These calculated values have been blurred a little, so none is exact.

In this work, the VBO (Cu2WS4 − BaO2) for Cu2WS4 (001) grown on BaO2 (001) at the approximate r2SCAN+rVV10 with HSE06 band edges level is -0.8 eV.
Applied to C on N's site next to a vacancy of B in BN (F-43m) (remark: C_N–v_B(+1) can rearrange into a lower defect; C_N–v_B can rearrange into a lower defect), approximate HSE06 hybrid DFT gives the donor level (+1/0) below E_c as 5.0 eV.
Modelling Ca on Al's site next to Zn on Al's site in wurtzite AlN (P63mc) with approximate HSE06 hybrid DFT, one finds that the binding energy for neutral defects (energy released on pairing) is about 0.9 eV.
With exchange and correlation described by approximate HSE06 hybrid DFT, the interface segregation energy with respect to a bulk-like site in GaAs for the Sn-for-Ga or Sn-for-In substitution at the heterointerface of In0.5Ga0.5P on (001)-oriented GaAs (1.56×10¹⁴ per cm²) is -0.01 eV.
[approximate HSE06 hybrid DFT] The binding energy for neutral defects (energy released on pairing) for a defect pair of a vacancy on the oxygen sublattice and a silicon-for-hafnium substitution (V_O–Si_Hf) in orthorhombic hafnia (#29) is 0.56 eV.
The approximate r2SCAN with HSE06 band edges result for the n-type Schottky barrier height of ScPt on ZnO(000-1) (remark: this method failed its lab check) is about -0.09 eV.
System: Zn0.625Cd0.375S0.375Te0.625/ZnS0.25Se0.25Te0.5 on InP(001); functional: approximate HSE06 + spin-orbit coupling; CBO (ZnS0.25Se0.25Te0.5 − Zn0.625Cd0.375S0.375Te0.625): 0.2 eV.
With the approximate HSE06 hybrid DFT functional, the transition level (0/-2) below E_c for a defect pair of a lanthanum-for-zirconium substitution and a lanthanum-for-zirconium substitution (La_Zr–La_Zr) in monoclinic HZO (#7, an ordered alloy) (remark: La_Zr–La_Zr(0) has rearranged away from the named sites; the host may rearrange around La_Zr–La_Zr(0)) works out to 4.0 eV.
Here the triple donor level (+3/+2) above E_v for an oxygen divacancy (V_O–V_O) in m-hafnia is given by approximate r2SCAN meta-GGA as 2.82 eV.
As for a defect pair of a vacancy on the oxygen sublattice and a magnesium-for-scandium substitution (V_O–Mg_Sc) in cubic scandia (#206), the minimum energy found with respect to the nearest pair for charge +1 and defect–defect distance 4.2 Å with approximate r2SCAN meta-GGA comes out at 0.75 eV.
For a BiOCl/W0.5Mo0.5Te2 heterobilayer, the approximate r2SCAN+rVV10 with HSE06 band edges CBO (BiOCl − Mo0.5W0.5Te2) is -1.5 eV.
The table lists the approximate HSE06 hybrid DFT interface segregation energy with respect to a bulk-like site in GaN for Be in place of Ga or In at the interface of In0.25Ga0.75N on GaN(0001) (2.85×10¹⁴ per cm²) as -0.25 eV.
Based on approximate r2SCAN with hybrid band edges, the electron injection barrier for a-Ba0.7Si0.3O1.3/GaN (remark: a learned potential made the glass; this method failed a lab check: barrier for electrons) is estimated at about 1.4 eV.
What does approximate HSE06 hybrid DFT give for the energy barrier for migration within the (0 0 1) plane of argon hopping between interstitial positions in bulk 2H-tungsten disulphide (#194, q=0) (remark: r2SCAN's barrier changed by -0.38 eV from the smaller supercell to the larger, so it may not be converged in the cell's size)? about 1.5 eV.
Q: What is the approximate HSE06 hybrid DFT binding energy for E_F at midgap (energy released on pairing) for a defect pair of a zirconium-for-aluminum substitution and a titanium-for-aluminum substitution (Zr_Al–Ti_Al) in w-aluminum nitride? A: about -0.5 eV.
